These calculated values have been blurred a little, so none is exact

According to approximate DFT-HSE06, interstitial H next to interstitial O in α-quartz SiO2 in P3221 has a donor ionization energy (+/0) of 6.11 eV.
According to approximate DFT-HSE06, the C-Cl pair ($\mathrm{C_{O}}$–$\mathrm{Cl_{O}}$) in sapphire (Al$_{2}$O$_{3}$) (remark: C_O–Cl_O(+7) has rearranged away from the named sites; C_O–Cl_O(+7) may not be converged; C_O–Cl_O(+5) may not be converged; the host may rearrange around C_O–Cl_O(+5); the host may rearrange around C_O–Cl_O(+7)) has a (7+/5+) transition level below the conduction band of 7.51 eV.